Surrogate-model predictions

compound  symmetry  case  functional  complex binding energy, Se_Si(+1) + Cu_i(+1) → Se_Si–Cu_i(+2) [eV]
diamond cubic Si  Fd-3m  Cu atom at an interstitial site beside a Se_Si substitution  estimated HSE06  -0.14